Estimated by a model fitted to DFT

surrogate r²SCAN+rVV10 run on trigonal SnSe2(0001)/cubic CaTe(100) junction finished: interface separation energy = 0.31 J m-2
surrogate r²SCAN+rVV10 run on Sb(0001) on top of molybdenum disilicide-structured MoSi2(101) (remark: this method has passed no lab check, and failed one on pairs that react) finished: work of interfacial separation per unit area = 1.2 J m-2
surrogate r²SCAN+rVV10 run on γ-Ni(111)/Cu3Au-type HfIr3(100) junction finished: interface separation energy = 5.09 J m-2
surrogate r²SCAN+rVV10 run on trigonal Ni2In3(01-11)/orthorhombic Ca2Si(100) junction (remark: this method failed a lab check: work of separation) finished: interface separation energy = 1.37 J m-2
surrogate r²SCAN+rVV10 run on trigonal MgO2H2(0001)/ε-GaSe(0001) junction finished: interface separation energy = 0.19 J m-2
surrogate r²SCAN+rVV10 run on hexagonal Co(0001)/tetragonal CoPt(100) junction finished: interface separation energy = 4.14 J m-2
surrogate r²SCAN+rVV10 run on cubic Ca(100)/tetragonal Mo2N(001) junction finished: interface separation energy = 1.86 J m-2
surrogate r²SCAN+rVV10 run on Cmcm CrB(111) on P42/ncm AuBr(001) (remark: this method failed a lab check: work of separation) finished: interface separation energy = 0.49 J m-2
surrogate r²SCAN+rVV10 run on hexagonal TaB2(10-11)/hexagonal Ru(10-10) junction finished: interface separation energy = 4.83 J m-2
surrogate r²SCAN+rVV10 run on hexagonal Tb(0001)/orthorhombic Sr2PdO3(001) junction (remark: this method failed a lab check: work of separation) finished: interface separation energy = 1.86 J m-2
surrogate r²SCAN+rVV10 run on cubic ScSb(100)/delafossite PtCoO2(01-12) junction finished: interface separation energy = 2.17 J m-2
surrogate r²SCAN+rVV10 run on P63/mmc Mg(10-11) on C2/m Ni3Sn4(100) finished: interface separation energy = 2.15 J m-2